Estimated by a model fitted to DFT

Formula, Method, Remark, Work of separation [J/m²]
NbFeSb(110) covered by YNi2(110), surrogate r²SCAN+rVV10, this method failed a lab check: work of separation, 3.23
PbTi3O7(001) covered by MoSi2(110), surrogate r²SCAN+rVV10, this method failed a lab check: work of separation, 1.31
Cu(110) covered by TaTe2(20-1), surrogate r²SCAN+rVV10, -, 1.23
Li(100) covered by TiIr3(100), surrogate r²SCAN+rVV10, -, 3.47